Approximate values from a learned model (not simulated directly)

ML-r2SCAN run on AgBi11Pt (C2/m) finished: dip reflectance = 67.3 %
ML-r2SCAN run on ThIrSb (P6_3mc) finished: dip reflectance = 41.3 %
ML-r2SCAN run on Pt4Ru3Rh (I4/mmm) finished: dip reflectance = 73.3 %
ML-r2SCAN run on SrCu2 (C2/c) finished: dip reflectance = 49.6 %
ML-r2SCAN run on LaTiSnRuPt2 (Fddd) finished: dip reflectance = 48.0 %
ML-r2SCAN run on CoRhCuGe (F-43m) finished: dip reflectance = 43.5 %
ML-r2SCAN run on TiV3Pd12 (P4/mmm) finished: dip reflectance = 59.5 %
ML-r2SCAN run on Sr2In8NiPt (P4/mmm) finished: dip reflectance = 62.7 %
ML-r2SCAN run on Sr2Ag5Al8B2 (Cmmm) finished: dip reflectance = 49.7 %
ML-r2SCAN run on Sc6Tl3Ni2Pt4Pb3 (P4/mmm) finished: dip reflectance = 49.8 %
ML-r2SCAN run on Zr3AgAl3Ga2 (P-62m) finished: dip reflectance = 47.8 %
ML-r2SCAN run on Am2O2Se (P-3m1) finished: dip reflectance = 11.3 %
ML-r2SCAN run on ThCrGe3C2 (Cm) finished: dip reflectance = 45.5 %
ML-r2SCAN run on BaGa4Hg4BiAu3 (P-4m2) finished: dip reflectance = 63.3 %
ML-r2SCAN run on LuInSe (Pnma) finished: dip reflectance = 38.3 %
ML-r2SCAN run on Y2Pt3Si (Pmc2_1) finished: dip reflectance = 44.3 %
ML-r2SCAN run on TaCuN (C2/c) finished: dip reflectance = 46.1 %
ML-r2SCAN run on Sr3Mg4Sn4 (Immm) finished: dip reflectance = 51.4 %
ML-r2SCAN run on RbTa2S4 (P31m) finished: dip reflectance = 19.4 %
ML-r2SCAN run on Ca2Sn3Zn (P6_3/mmc) finished: dip reflectance = 52.3 %
ML-r2SCAN run on MgFe3Si2Pt3Rh3 (R-3m) finished: dip reflectance = 49.7 %
ML-r2SCAN run on MgZrCo4Zn2 (P4/mmm) finished: dip reflectance = 48.6 %
ML-r2SCAN run on As3NiZn (P4mm) finished: dip reflectance = 49.4 %
ML-r2SCAN run on Ir2NiPtAl4 (Pmn2_1) finished: dip reflectance = 39.0 %